Estimated by a model fitted to DFT

{"formula": "Hf(0001) (P63/mmc)/V(111) (Im-3m)", "xc": "ML-estimated r²SCAN+rVV10", "work of separation (WoS) [J m⁻²]": 4.2}
{"formula": "F-43m ScNiSb(110) on P-4m2 CdZnTe2(001) [zincblende (100)]", "xc": "ML-estimated r²SCAN+rVV10", "work of separation (WoS) [J m⁻²]": 1.1}
{"formula": "P63/mmc Sr(0001) on I-4 Ni3P(110)", "xc": "ML-estimated r²SCAN+rVV10", "work of separation (WoS) [J m⁻²]": 2.1}
{"formula": "NiGe(001) (Pnma)/RbErO2(10-14) (R-3m)", "xc": "ML-estimated r²SCAN+rVV10", "remark": "this method failed a lab check: work of separation", "work of separation (WoS) [J m⁻²]": 1.1}
{"formula": "Cs2O(10-14) (R-3m)/BiS2(10-1) (C2/m)", "xc": "ML-estimated r²SCAN+rVV10", "work of separation (WoS) [J m⁻²]": 1}
{"formula": "MnSb(10-10) (P63/mmc)/HoRh(110) (Pm-3m)", "xc": "ML-estimated r²SCAN+rVV10", "work of separation (WoS) [J m⁻²]": 2.1}
{"formula": "Co(0001) on YVO4(110)", "xc": "ML-estimated r²SCAN+rVV10", "remark": "this method failed a lab check: a work of adhesion's change between two substrates", "interfacial cleavage energy [J m⁻²]": 1.2}
{"formula": "Os(0001) on CaMoO4(112) (scheelite structure)", "xc": "ML-estimated r²SCAN+rVV10", "remark": "this method failed a lab check: a work of adhesion's change between two substrates", "interfacial cleavage energy [J m⁻²]": 1}
{"formula": "YbHg(110) (Pm-3m)/LaNi2(110) (Fd-3m)", "xc": "ML-estimated r²SCAN+rVV10", "work of separation (WoS) [J m⁻²]": 2.4}
{"formula": "Ta5B6(010) (Cmmm)/HfSe2(0001) (P-3m1)", "xc": "ML-estimated r²SCAN+rVV10", "remark": "this method failed a lab check: work of separation", "work of separation (WoS) [J m⁻²]": 0.6}
{"formula": "Ni3Sn4(20-1) (C2/m)/SrF2(111) (Fm-3m)", "xc": "ML-estimated r²SCAN+rVV10", "remark": "this method failed a lab check: work of separation", "work of separation (WoS) [J m⁻²]": 0.4}
{"formula": "I222 Ag2BaSnS4(001) on P63mc CdS(11-20)", "xc": "ML-estimated r²SCAN+rVV10", "work of separation (WoS) [J m⁻²]": 0.7}
{"formula": "FeP2(001) (Pnnm)/CaSnO3(0001) (R-3)", "xc": "ML-estimated r²SCAN+rVV10", "work of separation (WoS) [J m⁻²]": 1.1}
{"formula": "Pm-3m FeNi3(111) on P63/mmc La(0001)", "xc": "ML-estimated r²SCAN+rVV10", "work of separation (WoS) [J m⁻²]": 3.4}
{"formula": "ZrW2(110) (Fd-3m)/Na2PtO2(001) (Immm)", "xc": "ML-estimated r²SCAN+rVV10", "remark": "this method failed a lab check: work of separation", "work of separation (WoS) [J m⁻²]": 2.1}
{"formula": "Al(100) (Fm-3m)/TiB2(0001) (P6/mmm)", "xc": "ML-estimated r²SCAN+rVV10", "work of separation (WoS) [J m⁻²]": 4.4}